Predictions of a model fitted to DFT for known or invented materials (not simulated directly)

| Crystal | Space group | Case | Method | Remark | Result |
|---|---|---|---|---|---|
| Ca5Si2N6 | C2/m | Ca and Si on each other's sites, charge: 0 | ML-r2SCAN | - | formation energy of a close antisite pair 4.66 eV |
| Sr8Sc4Ga4O19 | Cm | calculated at 300 K | ML-r2SCAN | - | lattice thermal conductivity κl in the absence of isotopic disorder 2.10 W/m-K |
| BaCa2Pt9 | R-3m | (01-18) surface | ML-r2SCAN | - | work function φ 3.87 eV |
| K2Y2Ni2Sn3O14 | P-1 | fluorine-on-oxygen substitution (F_O) | ML-r2SCAN with HSE06 band edges | further charges may be stable | acceptor level (0/-) above Ev 2.29 eV |
| MoNi15Al4 | R-3m | - | ML-r2SCAN | - | shear modulus of elasticity 105 GPa |
| CsCaReH12 | Pnc2 | - | ML-r2SCAN | - | conduction-band effective mass 2.04 m_e |
| SnSeS2 | P-421m | (101) surface | ML-r2SCAN+rVV10 | - | ionization potential 5.80 eV |
| crystalline WLuN2 on amorphous Al2O3 | - | - | ML-r2SCAN | a learned potential made the glass | work of separation W_sep without relaxation 1.51 J/m² |
| Cs10AsOS8Cl4 | Imm2 | (110) surface | ML-r2SCAN | - | ionization potential 3.77 eV |
| ScPO4(100)/Ag(001) interface | - | - | ML-r2SCAN+rVV10 with HSE06 band edges | - | n-type SBH 1.83 eV |
| YSc2RuO7 | C2221 | - | ML-r2SCAN | without LO-TO splitting | highest Γ-point phonon frequency 793 cm-1 |
| KRu2Au9 | P6/mmm | potassium vacancy diffusion, path: the easiest | ML-r2SCAN on a learned potential's paths | - | migration energy barrier 1.34 eV |